Estimates from a network trained on simulations for real and hypothetical materials (not calculations):

crystal & functional & remark & formation energy [eV atom⁻¹] \\
\hline
amorphous Sb6Si13Se59S22 & ML-r2SCAN+D3 & a learned potential made the glass & -0.17 \\